Estimates, from a fitted model

# ML-estimated melting point [K]; ML-estimated Debye temperature Θ_D [K]; ML-estimated total thermal conductivity [W/(m K)]; ML-estimated polycrystalline bulk modulus [GPa]; ML-estimated volume per atom [Å³]
CeC (cerium monocarbide): 2133 286 11 88 18.91
NaBaF3 (space group Pm-3m): 1281 356 2.7 55 15.60
ZnSi: 777 408 18 78 17.01
W$_2$Co$_2$Be$_{24}$Hf: 1900 697 27 160 9.31
CoTl: 1104 204 12 84 17.61
AgNdSO$_5$: 1234 317 1.3 84 13.37
KSiNO: 1511 540 4.8 83 13.78
VH$_2$N: 1137 655 17 93 7.24
SbCu$_5$: 1098 281 42 111 13.72
LiSeH: 609 219 3.6 14.9 17.91
P$_3$Hg: 914 225 2.9 48.3 21.0
SiGeSe$_4$: 990 202 2.0 24.1 26.6
Pt$_5$Si: 1568 233 17 255 14.82
CdGe$_2$Br$_2$Cl$_8$: 396 147 0.66 12.3 29.9
Ca$_{0.39}$Sr$_{0.61}$F$_2$: 1569 408 3.9 72 15.13
In$_5$Y$_3$O$_{12}$ (space group Ia-3d): 2221 458 7.1 161 13.40
Fe$_{13}$Lu$_{57}$ (space group Pm-3): 1389 196 3.3 63 25.0
ScK$_3$Cl$_6$: 954 226 1.4 17.6 29.2
YTlCu3Mo2O12: 1384 358 1.7 91 13.30
Fe$_{0.7}$Cr$_{2.3}$O$_4$: 2140 561 6.4 194 10.27
Ca$_3$Ge$_7$: 1130 321 9 55 23.1
Y5In3: 1623 221 1.9 57 28.6
Cs3TbSbCl11: 795 138 0.45 12.0 32.2
NiZrTe: 1680 262 7.0 79 20.1
Ni$_3$Gd$_4$Ge$_2$I$_{10}$: 1013 147 0.75 25.7 31.7
F$_5$Sb: 374 234 2.6 14.2 15.06
I$_2$O$_7$: 465 275 5.6 28.2 14.39
Sn$_2$CsI$_5$ (space group I4/mcm): 641 107 0.35 11.7 41.6
CeMg$_{0.8}$PdCd$_{0.2}$ (space group P-62m): 1140 199 10 64 23.2
MnCs$_3$S$_5$: 899 148 0.74 15.7 33.5
Ag$_2$Hf: 1557 249 30 122 18.25
Lu4Te3: 1870 183 3.6 61 27.4